# Approximate values from a learned model

* ReTiB (space group P-62m): ML-r2SCAN, quasi-harmonic to first order mean linear thermal expansion at 300 K by r2SCAN 5.6 10⁻⁶/K
* tribarium tungstate (space group P21/c): ML-DFT-r2SCAN mean linear thermal expansion at 300 K 9.4 ppm/K
* CrSi3 (space group P2/c): ML-DFT-r2SCAN mean linear thermal expansion at 300 K 7.9 ppm/K
* MgNa2Si (space group P-43m): ML-r2SCAN, quasi-harmonic to first order mean linear thermal expansion at 300 K by r2SCAN 30.4 10⁻⁶/K
* Pd6Ge5 (space group R-3c): ML-DFT-r2SCAN mean linear thermal expansion at 300 K 13.9 ppm/K
* Zr3CaSr2O9 (space group P4/mmm): ML-DFT-r2SCAN mean linear thermal expansion at 300 K 8.8 ppm/K
* NbBa3LiO6 (space group P42/mmc): ML-DFT-r2SCAN mean linear thermal expansion at 300 K 16.2 ppm/K
* SnCa6O8 (space group Fm-3m): ML-r2SCAN, quasi-harmonic to first order mean linear thermal expansion at 300 K by r2SCAN 10.6 10⁻⁶/K
* SnC2 (space group I4/mmm): ML-r2SCAN, quasi-harmonic to first order mean linear thermal expansion at 300 K by r2SCAN 11.8 10⁻⁶/K
* Mo3ZrC8 (space group P21/m): ML-r2SCAN, quasi-harmonic to first order mean linear thermal expansion at 300 K by r2SCAN 5.0 10⁻⁶/K
* Cu2BeGeO4 (space group P1): ML-r2SCAN, quasi-harmonic to first order mean linear thermal expansion at 300 K by r2SCAN 8.4 10⁻⁶/K
* Sr7MgSe8 (space group F-43m): ML-DFT-r2SCAN mean linear thermal expansion at 300 K 11.0 ppm/K
* Cd4Se3Te (space group P-43m): ML-DFT-r2SCAN mean linear thermal expansion at 300 K 4.4 ppm/K
* BiFeScB3 (space group P4mm): ML-r2SCAN, quasi-harmonic to first order mean linear thermal expansion at 300 K by r2SCAN 10.2 10⁻⁶/K
* V6ZrSi3As (space group P-6m2): ML-r2SCAN, quasi-harmonic to first order mean linear thermal expansion at 300 K by r2SCAN 7.5 10⁻⁶/K
* Sn3TiO8 (space group Pmmm): ML-r2SCAN, quasi-harmonic to first order mean linear thermal expansion at 300 K by r2SCAN 4.1 10⁻⁶/K
* PdZrCrSn (space group F-43m): ML-r2SCAN, quasi-harmonic to first order mean linear thermal expansion at 300 K by r2SCAN 12.4 10⁻⁶/K
* SnGaZr6 (space group Pm-3): ML-r2SCAN, quasi-harmonic to first order mean linear thermal expansion at 300 K by r2SCAN 8.7 10⁻⁶/K
* Cs2Al3Ga3Sb8 (space group P21): ML-DFT-r2SCAN mean linear thermal expansion at 300 K 11.4 ppm/K
* La2Sc6Co2Si7C (space group Pmm2): ML-DFT-r2SCAN mean linear thermal expansion at 300 K 9.5 ppm/K
* diiron boride (space group I4/mcm): ML-r2SCAN, quasi-harmonic to first order mean linear thermal expansion at 300 K by r2SCAN 9.1 10⁻⁶/K
* FeGaSbAsO8 (space group P-1): ML-r2SCAN, quasi-harmonic to first order mean linear thermal expansion at 300 K by r2SCAN 5.6 10⁻⁶/K
* GaCoFe2C (space group P4/mmm): ML-r2SCAN, quasi-harmonic to first order mean linear thermal expansion at 300 K by r2SCAN 11.0 10⁻⁶/K
* PaCuNaS3 (space group Cmcm): ML-DFT-r2SCAN mean linear thermal expansion at 300 K 18.7 ppm/K